Machine-learning estimates for possibly hypothetical materials

At the ML-r2SCAN level, AuRb2PO4 in No. 2 shows a net magnetization of 0.000 μ_B/atom. According to ML-r2SCAN, Au2Sn5 in No. 15 has a net magnetization of 0.000 μ_B/atom. According to ML-r2SCAN, NbHfAlO6 in No. 17 has a net magnetization of 0.000 μ_B/atom. According to ML-r2SCAN, Cd8Ru3Nb5O28 in C2 has a net magnetization of 0.000 μ_B/atom. According to ML-r2SCAN+rVV10, NbAlTeO7 in No. 62 has a net magnetization of 0.000 μ_B/atom. According to ML-r2SCAN, ScCuIr6 in Fm-3m has a net magnetization of 0.000 μ_B/atom. According to ML-r2SCAN+U, Co21Fe7Ti3O46 in No. 1 has a net magnetization of 0.144 μ_B/atom. At the ML-r2SCAN+rVV10 level, NiSi3P4 in No. 164 shows a net magnetization of 0.000 μ_B/atom. According to ML-r2SCAN, Ti3Ta8ZrMg4C8 in No. 194 has a net magnetization of 0.000 μ_B/atom. According to ML-r2SCAN+rVV10, Cu2TiS3 in P21/m has a net magnetization of 0.000 μ_B/atom. At the ML-r2SCAN+rVV10 level, KYZrO4 in Pmmn shows a net magnetization of 0.000 μ_B/atom. According to ML-r2SCAN, HgKS in No. 65 has a net magnetization of 0.000 μ_B/atom. At the ML-r2SCAN+rVV10 level, cesium oxide (Cs2O) in No. 225 shows a net magnetization of 0.000 μ_B/atom. At the ML-r2SCAN level, Sc5Si2Sb2 in Cmce shows a net magnetization of 0.070 μ_B/atom. At the ML-r2SCAN level, Cs3Ge8O16 in C2/m shows a net magnetization of 0.000 μ_B/atom. According to ML-r2SCAN, InGeO3 in P-31m has a net magnetization of 0.000 μ_B/atom. At the ML-r2SCAN level, Hf2Li2K2SiGeO10 in No. 12 shows a net magnetization of 0.000 μ_B/atom. At the ML-r2SCAN level, Cu3Zn4MnZr8 in No. 183 shows a net magnetization of 0.001 μ_B/atom. At the ML-r2SCAN level, Ag3Ca in No. 59 shows a net magnetization of 0.000 μ_B/atom. At the ML-rev-vdW-DF2 level, Ca2SeBr2 in No. 166 shows a net magnetization of 0.000 μ_B/atom. At the ML-HSE06 level, Y2AlO3N in No. 160 shows a net magnetization of 0.000 μ_B/atom. According to ML-r2SCAN, Be5Th in No. 191 has a net magnetization of 0.000 μ_B/atom. According to ML-r2SCAN, Os7In3O9Se3 in No. 173 has a net magnetization of 0.000 μ_B/atom. According to ML-r2SCAN, Co6VNbTa5 in No. 166 has a net magnetization of 0.001 μ_B/atom. At the ML-r2SCAN+rVV10 level, AuRu4Co3N6 in No. 1 shows a net magnetization of 0.001 μ_B/atom. At the ML-r2SCAN level, Al2PdCdO6 in No. 65 shows a net magnetization of 0.000 μ_B/atom. At the ML-r2SCAN level, AlZr7 in No. 187 shows a net magnetization of 0.000 μ_B/atom. According to ML-r2SCAN, GaMnV6 in No. 166 has a net magnetization of 0.001 μ_B/atom. At the ML-r2SCAN+rVV10 level, Mg3TaSnO7 in Pc shows a net magnetization of 0.000 μ_B/atom. At the ML-r2SCAN level, AgNi3Fe2Te4 in No. 72 shows a net magnetization of 0.001 μ_B/atom. At the ML-r2SCAN level, Mo2Co6LaC8 in No. 2 shows a net magnetization of 0.001 μ_B/atom. According to ML-r2SCAN+rVV10, AlNa3Sb2 in No. 12 has a net magnetization of 0.000 μ_B/atom.